Machine-learning estimates, not calculations

surrogate HSE06 hybrid DFT predicts that Nb on Zr's site next to Sb on Zr's site in monoclinic ZrO2 (space group P21/c) (remark: shallow levels aren't counted) has a double acceptor level (1-/2-) above E_v of 4.61 eV.
surrogate HSE06 hybrid DFT gives the In_Ti-S_O associate in rutile (TiO2) (remark: shallow levels aren't counted) a transition level (1+/1-) above E_v of 1.56 eV.